Neural-network predictions for known or invented materials.

Formula & Symmetry & Case & Functional & Remark & Result \\
\hline
CaBeP₂ & Pnma, no. 62 & (210)-oriented surface & ML-r2SCAN+rVV10 & - & work function φ 3.91 eV \\
amorphous Sb43Ti34Y23 oxide & - & - & ML-DFT-r2SCAN & a learned potential made the glass & predicted bandgap with tail states 3.03 eV \\